Learned estimates of DFT results (not calculations)

| Formula | Space group | Case | Method | Remark | Result |
|---|---|---|---|---|---|
| Ag2IrPS4 | Fmm2 | - | ML-r2SCAN | - | predicted minimum direct energy gap 1.16 eV |
| MnMg2PS4 | Fmm2 | - | ML-r2SCAN | - | mh* (∥ c) 2.89 m_e |
| Mg2SnGeP4 | I-4 | Ag on Mg's site, in the growth that favours it most | ML-r²SCAN with HSE06 band edges | further charges may be stable | formation energy (charge +1, Fermi level at VBM) 1.25 eV |
| Zr5Ca6P4Se5 | C2/m | - | ML-r²SCAN+rVV10 | - | minimum unscreened ħω_p over polarizations 0.87 eV |
| Y10In4Ge3Sb4Pt | R3m | - | ML-r2SCAN | - | solar absorptivity of the opaque material 53.1 % |
| Ca3Ni2As4 | C2/m | - | ML-r2SCAN | - | ε2^inter(1.25 eV) 13.4 |
| Sr3SbAs6P2 | Pnma | - | ML-r²SCAN+rVV10 | - | average interband contribution to Im(ε) in the 800–2500 nm range 8.6 |
| Rb4Na4Te3SeF24 | P-1 | - | ML-r²SCAN shifted to the HSE06 gap | - | energy at which direct absorption first reaches 10 per micrometre 5.68 eV |